orthorhombic KNbO₃ (010) on tetragonal ThOS (001) was studied in ML-r²SCAN+rVV10 with HSE06 band edges, where its valence band offset (KNbO₃ relative to ThOS) equals -1.96 eV.